ML-r²SCAN+rVV10 predicts that F-43m ZnS(110) on Pnma Na2S5(011) (remark: this method failed a lab check) has a separation work of 0.33 J/m2.
ML-r2SCAN meta-GGA gives the neutral O vacancy in Mg14CdCuO16 [P4/mmm, #123] (O-rich) a defect formation enthalpy ΔH_f of 4.24 eV.
ML-r2SCAN meta-GGA gives strontium metaantimonate [I4122, #98] a high-frequency dielectric constant of 3.29.
ML-r2SCAN meta-GGA predicts that La2Nb6Al3GaSi3Ni13 [P-4m2] has an unscreened plasma frequency of 2.33 eV.
ML-r2SCAN meta-GGA gives Ca6SnLa4O18 [R-3m] a static dielectric constant κ of 16.9.
ML-r2SCAN meta-GGA gives the (111) surface of Zr5Ga3 [I4/mcm] a γ_surf of 1.84 J/m2.
ML-r2SCAN meta-GGA gives the (100) surface plane of AgAlO(SO4) [C2/c, #15] a γ_surf of 0.47 J/m2.
ML-r²SCAN+rVV10 gives a-Hf0.6Sc0.4O1.8 (remark: a learned potential made the glass) a tensile modulus of 146 GPa.
ML-DFT-LDA predicts that the (100) surface of Ag5Zn2Al [Pbam] has a γ_surf of 1.22 J/m2.
ML-r2SCAN meta-GGA gives the (111) surface of CuSc2Te4 [Fd-3m] a work function Φ of 4.74 eV.
an ML model of a dielectric-dependent hybrid+SOC gives the interface of LaSc0.75Al0.25O3 with KNbO3 on a (001) Sr0.5Pb0.5SnO3 substrate (remark: this method failed a lab check) a valence band discontinuity ΔE_v (positive if higher in LaAl0.25Sc0.75O3) of -0.27 eV.
ML-r²SCAN+rVV10 with HSE06 band edges predicts that the tetragonal Dy2O2Te(101)/hexagonal MoTe2(0001) interface (remark: 4f levels left out) has a valence band discontinuity ΔE_v (positive if higher in Dy2O2Te) of 0.85 eV.
ML-r²SCAN+rVV10 predicts that Na2NBr2Cl [C2/m] (remark: without LO-TO splitting) has an ω_max(Γ) of 1659 1/cm.
ML-r²SCAN+rVV10 with HSE06 band edges gives Pm-3m Ca3BiN(110) on F-43m ZnS(110) a valence band discontinuity ΔE_v (positive if higher in Ca3BiN) of 3.28 eV.
ML-r2SCAN meta-GGA gives the neutral Cu vacancy in Hf3Pt2CuAg2Sb [I-4m2, #119] (Cu-rich) a defect formation enthalpy ΔH_f of 1.49 eV.
ML-r²SCAN+U gives LiWP2O7 [P21, #4] a shear modulus G of 37.5 GPa.